Approximate values from a learned model for materials that may not exist

When F1 Nd1 Te1 in P4/nmm is calculated with ML-r²SCAN, the compression modulus is 75 GPa.